{"compound": "Mg1 Ni1 Si1", "space_group": "P4/nmm, #129", "method": "ML-r2SCAN", "hyperbolic window width [eV]": 0.000}
{"compound": "As3 Pd10 Si3", "space_group": "P-62m, #189", "method": "ML-r2SCAN", "hyperbolic window width [eV]": 0.000}
{"compound": "B4 Ti3 Y1", "space_group": "Pmm2, #25", "method": "ML-r2SCAN", "hyperbolic window width [eV]": 0.000}
{"compound": "Rh2 Sn5 Y1", "space_group": "Immm, #71", "method": "ML-r2SCAN", "hyperbolic window width [eV]": 0.000}
{"compound": "Al1 Ir1 S1 Tc4", "space_group": "P4/mmm, #123", "method": "ML-r2SCAN", "hyperbolic window width [eV]": 0.000}
{"compound": "Bi11 La1 Ni1", "space_group": "C2/m, #12", "method": "ML-r2SCAN", "hyperbolic window width [eV]": 0.000}
{"compound": "Au2 Sn1 Zn5", "space_group": "I4/mmm, #139", "method": "ML-r2SCAN", "hyperbolic window width [eV]": 0.000}
{"compound": "Sr3Y2Cu4Ge5", "space_group": "C2/m", "method": "ML-r2SCAN", "hyperbolic window width [eV]": 0.000}
{"compound": "Cu2 In1 Zr1", "space_group": "P63/mmc, #194", "method": "ML-r2SCAN", "hyperbolic window width [eV]": 0.000}
{"compound": "Ni1 S6 Tc3 Te2", "space_group": "P-6m2, #187", "method": "ML-r²SCAN+rVV10", "hyperbolic window width [eV]": 0.000}
{"compound": "Ca1 In10 La14 Nb35 Ni15", "space_group": "P4/mbm, #127", "method": "ML-r2SCAN", "hyperbolic window width [eV]": 0.000}
{"compound": "Ge1 P1 S2 Y4", "space_group": "P2/m, #10", "method": "ML-r2SCAN", "hyperbolic window width [eV]": 0.000}
{"compound": "Ag1 Ge1 Ru2", "space_group": "P63/mmc, #194", "method": "ML-r2SCAN", "hyperbolic window width [eV]": 0.000}
{"compound": "Au1 Fe2 Ga1", "space_group": "P4/mmm, #123", "method": "ML-r2SCAN", "hyperbolic window width [eV]": 0.000}
{"compound": "N2 Nb5", "space_group": "C2/c, #15", "method": "ML-r2SCAN", "hyperbolic window width [eV]": 0.000}
{"compound": "Al3 Br1 Si2 Zr3", "space_group": "P-62m, #189", "method": "ML-r2SCAN", "hyperbolic window width [eV]": 0.000}
{"compound": "Y3Zr2Si5Ag5Rh10", "space_group": "P-1", "method": "ML-r2SCAN", "hyperbolic window width [eV]": 0.000}
{"compound": "As1 Ga1 Po2 W1", "space_group": "I4/mmm, #139", "method": "ML-r2SCAN", "hyperbolic window width [eV]": 0.000}
{"compound": "V3Co2Ga2", "space_group": "R-3m", "method": "ML-r2SCAN", "hyperbolic window width [eV]": 0.000}
{"compound": "Al3 Bi2 Na2", "space_group": "C2/m, #12", "method": "ML-r²SCAN+rVV10", "hyperbolic window width [eV]": 0.115}
{"compound": "Ca3 Si4 Zr1", "space_group": "Pmm2, #25", "method": "ML-r2SCAN", "hyperbolic window width [eV]": 0.001}
{"compound": "Ca1 Rh3", "space_group": "P4/mmm, #123", "method": "ML-r2SCAN", "hyperbolic window width [eV]": 0.000}
{"compound": "BaPdGaSi2", "space_group": "I-4m2", "method": "ML-r2SCAN", "hyperbolic window width [eV]": 0.000}
{"compound": "Bi1 Pb3 Te2", "space_group": "P-3m1, #164", "method": "ML-r²SCAN+rVV10", "hyperbolic window width [eV]": 0.000}
{"compound": "Ag9 Ga9 Sc3 Y3 Zn4", "space_group": "Ima2, #46", "method": "ML-r2SCAN", "hyperbolic window width [eV]": 0.000}
{"compound": "Rh3In2S2", "space_group": "R-3m", "method": "ML-r2SCAN", "hyperbolic window width [eV]": 0.000}
{"compound": "La4 Pt5 Y1", "space_group": "P4/mmm, #123", "method": "ML-r2SCAN", "hyperbolic window width [eV]": 0.000}
{"compound": "Eu6Y5Ag7Pt6Au", "space_group": "P21/m", "method": "ML-r2SCAN", "hyperbolic window width [eV]": 0.000}
{"compound": "In1 Mg1 Sn1", "space_group": "P4/nmm, #129", "method": "ML-r2SCAN", "hyperbolic window width [eV]": 0.000}
{"compound": "Ni2HoAl", "space_group": "P4/mmm", "method": "ML-r2SCAN", "hyperbolic window width [eV]": 0.000}
{"compound": "Nb1 Pd1 Sc1", "space_group": "P4/nmm, #129", "method": "ML-r2SCAN", "hyperbolic window width [eV]": 0.000}
{"compound": "Au1 Mg3 Y4", "space_group": "P4/mmm, #123", "method": "ML-r2SCAN", "hyperbolic window width [eV]": 0.000}